formula & space group & case & method & result \\
\hline
hexagonal chromium iron arsenide (CrFeAs) & P-62m, No. 189 & (11-21) slab & ML-r2SCAN & adsorption energy E_ads of H at the r2SCAN level -0.76 eV \\
monoclinic intermetallic La2Ni & C2/m, No. 12 & (31-1) slab & ML-RPBE & DFT-RPBE adsorption energy E_ads of O -2.73 eV \\